Estimates for ideal, clean interfaces

Task: estimate the surrogate r2SCAN+rVV10 result for a film of ZrIr₃ (110) on VIr₃ (100).
Answer: work of separation (WoS) 6.09 J/m²

Task: estimate the surrogate r2SCAN+rVV10 result for a film of sodium telluride (110) on rubidium iodide (100).
Answer: work of separation (WoS) 0.22 J/m²

Q: What does surrogate r2SCAN+rVV10 give for a film of vanadium nitride (100) on Y₅Si₃ (0001)?
A: The work of separation (WoS) is 1.63 J/m².

Q: What does surrogate r2SCAN+rVV10 give for a film of dititanium oxide (011̄1) on lead bromide (001) (remark: this method failed a lab check: work of separation)?
A: The work of separation (WoS) is 1.23 J/m².

Q: What does surrogate r2SCAN+rVV10 give for a film of YbIn (110) on bismuth oxychloride (001) (remark: this method failed a lab check: work of separation)?
A: The work of separation (WoS) is 0.72 J/m².

Task: estimate the surrogate r2SCAN+rVV10 result for a film of germanium monosulfide (100) on KLaO₂ (0001).
Answer: work of separation (WoS) 0.23 J/m²

Task: estimate the surrogate r2SCAN+rVV10 result for a film of strontium pyroborate (101) on rhodium trifluoride (011̄2).
Answer: work of separation (WoS) 0.89 J/m²

Task: estimate the surrogate r2SCAN+rVV10 result for a film of Zr₅Si₃ (101̄0) on technetium (0001).
Answer: work of separation (WoS) 4.5 J/m²